Within ML-DFT (r2SCAN), SeCu3Ge4 (R-3m) is found to have a magnetisation of 0.02 T.

Within ML-DFT (r2SCAN), CdCa2Si2O7 (P-42_1m) is found to have a largest shear d of 7 pC/N.

AlSr3P3 (Cmce) was studied in ML-r2SCAN and r2SCAN+rVV10, where its highest polar longitudinal frequency equals 426 cm-1.

Within ML-DFT (r2SCAN), W3CoAl2C (Fd-3m) is found to have a Young's modulus of 411 GPa.

a Fm-3m TiC (100)/Fm-3m Cu (100) junction was studied in ML-r2SCAN+rVV10, where its shortest distance across equals 2.0 Å.

Within ML-DFT (r2SCAN), ordered YAl2.5Ga2.5Pd2 (I4/mmm) is found to have a mean sound speed of 3.2 km/s.

Within ML-r2SCAN with HSE06 band edges, Pt on Hf's site in Ba4Hf3O10 (I4/mmm) (in the growth that favours it most) (remark: further charges may be stable) is found to have a formation energy with Fermi level at valence band top (charge 0) of 1.1 eV.

VLi5S4F2 (Amm2) was studied in ML-DFT (r2SCAN), where its ionic permittivity equals 5.